# Neural-network predictions for possibly hypothetical materials

formula, symmetry, functional, visible light transmission (VLT) through a 10 nm film [%]
Pd4PtPb, P4/mmm, ML-r2SCAN meta-GGA, 24.1
Sr2MgRuO6, Fm-3m, ML-r2SCAN meta-GGA, 58.2
PdRh2Te4, Fd-3m, ML-r2SCAN meta-GGA, 24.4
Ba8Ag3Au2, Cmmm, ML-r2SCAN meta-GGA, 60.6
MgZrRuNi, F-43m, ML-r2SCAN meta-GGA, 29.4
Sr2Na5Sn3N2, Cmmm, ML-r2SCAN meta-GGA, 38.4
Mg4GaY, Amm2, ML-r2SCAN meta-GGA, 18.9
Ga12CoOs4Pd6, P312, ML-r2SCAN meta-GGA, 27.2
Mg2AuN, R-3m, ML-r2SCAN meta-GGA, 35.9
Mg3Pd2ZnAl3, P63mc, ML-r2SCAN meta-GGA, 20.5
Mg4RuIrSn2, P-6m2, ML-r2SCAN meta-GGA, 34.8
Li3La2In18Ga2Sn5Au4, Cm, ML-r2SCAN meta-GGA, 15.2
La2AgCa4Al3, P-4m2, ML-r2SCAN meta-GGA, 33.0
Nb8Mo3P6N4, P2/m, ML-r²SCAN+rVV10, 19.1
Se2Ga3Sb2, Ibam, ML-r²SCAN+rVV10, 36.2
Y6Sb3PS2, C2/m, ML-r²SCAN+rVV10, 46.0
TaZn2Ga, P4/mmm, ML-r2SCAN meta-GGA, 25.2
K3BaHf2W2O12, P-4m2, ML-r2SCAN meta-GGA, 96
Li6Al, P4/nbm, ML-r2SCAN meta-GGA, 58.6
Sr2Ag3GaSn4, P-4m2, ML-r2SCAN meta-GGA, 24.5
Zr12IrZn3, P4/mmm, ML-r2SCAN meta-GGA, 21.1
PbPuTe2, R-3m, ML-r2SCAN meta-GGA, 37.5
CrMo5Co2, I4/mmm, ML-r2SCAN meta-GGA, 11.3
FeZrIr2, P4/mmm, ML-r2SCAN meta-GGA, 14.6